crystal; symmetry; case; theory; remark; transition level above valence band (0/-1) [eV]
ordered AlSb0.25As0.75; No. 215; N_Sb; ML-DD-RSH-CAM; further charges may be stable; 1.53
AlRbSiO4; No. 33; B_Si; ML-r2SCAN with HSE06 band edges; further charges may be stable; 2.69
ZnHgMg2Se4; No. 121; v_Zn; ML-r2SCAN with HSE06 band edges; further charges may be stable; 0.98
MnBaO2; No. 15; N_O; ML-PBE0; further charges may be stable; 1.71
W3As2Se4; No. 187; As_W; ML-HSE06; further charges may be stable; 0.78
K3Ge(OH)As3·H2O; No. 2; v_K; ML-r2SCAN with HSE06 band edges; further charges may be stable; 0.40
PtTmSb; No. 216; C_Sb; ML-HSE06; "further charges may be stable; 4f levels left out"; 0.00
C20H14N4; No. 2; v_N; ML-r2SCAN with HSE06 band edges; further charges may be stable; 2.58
C2H5O5P; No. 19; Rh_H; ML-r2SCAN with HSE06 band edges; further charges may be stable; 4.58
WY6O12; No. 148; H_i; ML-HSE06; further charges may be stable; 3.99
AlWO4; C2/m; As on O's site; ML-HSE06; further charges may be stable; 1.85
LaCuZnSnSe4; I-4; Se vacancy; ML-r2SCAN with HSE06 band edges; further charges may be stable; 0.99
BaMoO4; I41/a; V on Mo's site; ML-r2SCAN with HSE06 band edges; further charges may be stable; 1.91
SnCdAsP; No. 24; B_Sn; ML-HSE06; further charges may be stable; 0.03
Ti2Pt2SnSi; Pm; C on Si's site; ML-HSE06; further charges may be stable; 0.76
zinc metagermanate; No. 148; Zn_Ge; ML-r2SCAN with HSE06 band edges; further charges may be stable; 1.49
cesium perrhenate; No. 141; Mo_Re; ML-r2SCAN with HSE06 band edges; further charges may be stable; 2.69
Zn5Te4S; Imm2; Cu on Zn's site; ML-HSE06; further charges may be stable; 0.25
strontium metasilicate; No. 15; N_O; ML-HSE06; further charges may be stable; 2.36
TaGaSrO5; No. 15; N_O; ML-HSE06; further charges may be stable; 2.01
Sb2Te3; R-3m; Hf on Sb's site; ML-HSE06; further charges may be stable; 0.53
GeTe2O6; No. 14; N_Te; ML-HSE06; further charges may be stable; 2.09
Ti3PbO7; No. 11; H_i; ML-DD-RSH-CAM; further charges may be stable; 3.78
Ca2SrBa3Ge3; No. 160; v_Sr; ML-r2SCAN with HSE06 band edges; further charges may be stable; 0.01